Si0.4375Ge0.53125Sn0.03125/Si1−xGex (x = 0.1875) interface, pseudomorphic on Ge(001) by ML-HSE06 with spin–orbit coupling (remark: this method failed a lab check) => valence band lineup (first layer measured from the second layer) 0.18 eV
CaMnAu6Al2 [I4/mmm] by ML-r2SCAN meta-GGA => predicted band gap E_g 0.00 eV